ML estimates

Within ML-r²SCAN shifted to the HSE06 gap, SrCa2AgF8 (space group P-1) is found to have an Abbe's number of 31.2. Within ML-r²SCAN shifted to the HSE06 gap, Ba7Sn9Te8O16 (space group R3m) is found to have an Abbe's number of 7.4. RbHf2(PO4)3 (space group P63/mmc) was studied in ML-r²SCAN shifted to the HSE06 gap, where its Abbe's number equals 61.2. Within ML-r²SCAN shifted to the HSE06 gap, Cs6TiInGa8H5 (space group I-4m2) is found to have an Abbe's number of 6.5. Within ML-r²SCAN shifted to the HSE06 gap, AlIrCl6 (space group R-3) is found to have an Abbe's number of 25.3. Within ML-r²SCAN+rVV10 shifted to the HSE06 gap, YbICl2 (space group C2/m) is found to have an Abbe's number of 7.9. Within ML-r²SCAN shifted to the HSE06 gap, Na3InO3 (space group I-43m) is found to have an Abbe's number of 13.7. Within ML-r²SCAN+U shifted to the HSE06 gap, Ca3NiTa2O9 (space group P-3m1) is found to have an Abbe's number of 33.2. Mg2(SO4)S (space group P2221) was studied in ML-r²SCAN+rVV10 shifted to the HSE06 gap, where its Abbe's number equals 36.3. Sr2(CN2)FCl (space group P-1) was studied in ML-r²SCAN shifted to the HSE06 gap, where its Abbe's number equals 40.2. CaAs2TeO8 (space group R32) was studied in ML-r²SCAN shifted to the HSE06 gap + SOC, where its Abbe's number equals 17.0. Within ML-r²SCAN shifted to the HSE06 gap, La4TiZn7O15 (space group Cc) is found to have an Abbe's number of 31.5. TlInAl2Cl8 (space group R-3) was studied in ML-r²SCAN+rVV10 shifted to the HSE06 gap, where its Abbe's number equals 28.8. Within ML-r²SCAN+U shifted to the HSE06 gap, LiNiNbO4 (space group Pnma) is found to have an Abbe's number of 27.1. BiFe2AlO6 (space group C2/c) was studied in ML-r²SCAN+U shifted to the HSE06 gap, where its Abbe's number equals 16.1. Within ML-r²SCAN shifted to the HSE06 gap, Ca3ZrScNb3O14 (space group P1) is found to have an Abbe's number of 27.7. Fr3KAl2Ag2H12 (space group P1) was studied in ML-r²SCAN shifted to the HSE06 gap, where its Abbe's number equals 23.2. Within ML-r²SCAN shifted to the HSE06 gap, Rb3Na2NpO6 (space group P3112) is found to have an Abbe's number of 21.5. K(NH3)2Cl (space group C2/c) was studied in ML-r²SCAN+rVV10 shifted to the HSE06 gap, where its Abbe's number equals 52.7. La2WO5(O2) (space group P1) was studied in ML-r²SCAN+rVV10 shifted to the HSE06 gap, where its Abbe's number equals 26.9. Be3Al3H17 (space group Pnma) was studied in ML-r²SCAN shifted to the HSE06 gap, where its Abbe's number equals 30.7. B10H8BrN3O2Zn (space group P-1) was studied in ML-r²SCAN+rVV10 shifted to the HSE06 gap, where its Abbe's number equals 29.0. C9H12N2O7S (space group P-1) was studied in ML-r²SCAN+rVV10 shifted to the HSE06 gap, where its Abbe's number equals 22.5. Mg11V6S26 (space group P-1) was studied in ML-r²SCAN shifted to the HSE06 gap, where its Abbe's number equals 6.8.